A fitted model's guesses for real and hypothetical materials (not calculations)

SrZr3CS5 (space group Pmn21); ML-r2SCAN; stiffness coefficient c11 136 GPa
Ir3H6CoIN2Si (space group P21/c); ML-r²SCAN+rVV10; stiffness coefficient c11 91 GPa
intermetallic Ru8Pd3Al (space group #123); ML-r2SCAN; stiffness coefficient c11 456 GPa
intermetallic Sr2Ag3Ga (space group #8); ML-r2SCAN; stiffness coefficient c11 63 GPa
intermetallic Cu2Ag3Au3 (space group #191); ML-r2SCAN; stiffness coefficient c11 187 GPa
molybdenum platinum arsenide (MoPt2As3) (space group #26); ML-r2SCAN; stiffness coefficient c11 254 GPa
intermetallic LaTiIr2Mg (space group #99); ML-r2SCAN; stiffness coefficient c11 166 GPa
silver nickel vanadium selenide (Ag2NiVSe4) (space group #111); ML-r²SCAN+rVV10; stiffness coefficient c11 50 GPa
erbium silver sulfide (ErAgS2) (space group #19); ML-r2SCAN; stiffness coefficient c11 107 GPa
ScZrTe4Ga2 (space group #187); ML-r2SCAN; stiffness coefficient c11 90 GPa
Ti2ZnAu (space group P4/mmm); ML-r2SCAN; stiffness coefficient c11 173 GPa
intermetallic ZrPd2Zn (space group #225); ML-r2SCAN; stiffness coefficient c11 176 GPa
Mn3V3Zn3In3Pd (space group #35); ML-r2SCAN; stiffness coefficient c11 162 GPa
MgPtO3 (space group R3c); ML-r2SCAN; stiffness coefficient c11 334 GPa
cesium silver sulfide (CsAg3S2) (space group #12); ML-r2SCAN; stiffness coefficient c11 58 GPa
intermetallic Sc5Ni2Au (space group #140); ML-r2SCAN; stiffness coefficient c11 110 GPa
calcium zinc tin fluoride (CaZnSnF6) (space group #151); ML-r2SCAN; stiffness coefficient c11 99 GPa
intermetallic WAuZrGa (space group #156); ML-r2SCAN; stiffness coefficient c11 272 GPa
strontium cobalt gallium nitride (SrCoGaN) (space group #129); ML-r2SCAN; stiffness coefficient c11 145 GPa
Ge3Se4S2 (space group #2); ML-r²SCAN+rVV10 and r²SCAN; stiffness coefficient c11 34 GPa
intermetallic YWGa (space group #129); ML-r2SCAN; stiffness coefficient c11 167 GPa
intermetallic La10Tb5Bi3Au6 (space group #123); ML-r2SCAN; stiffness coefficient c11 86 GPa
barium silver tin fluoride (Ba6Ag2Sn3F7) (space group #8); ML-r2SCAN; stiffness coefficient c11 73 GPa
titanium germanide (Ti6Ge5) (space group #71); ML-r2SCAN; stiffness coefficient c11 269 GPa